# Neural-network predictions for known or invented materials (not calculations)

## monoclinic Ba2GeSe4 [P2_1/m]
ML-HSE results
predicted smallest direct gap: 2.44 eV